HfIn$_6$LaO$_{12}$ (R$\bar{3}$, No. 148)
functional: ML-r2SCAN meta-GGA
bulk resistivity at room temperature: 34 μΩ·cm

Ga$_3$Sc/HfSiO$_4$ stack
functional: ML-r2SCAN meta-GGA
remark: a learned potential made the glass
unrelaxed work of adhesion: 1.2 J m-2